Predictions of a model fitted to DFT for known or invented materials

[ML-HSE06] Hf6TeO14 [P-1, triclinic], V_O^{0} defect: change in total supercell magnetisation on introducing a vacancy = -0.002 μB
[ML-r²SCAN] CaTcO3 [Pnma], neutral O vacancy: change in total supercell magnetisation on introducing a vacancy = 0.006 μB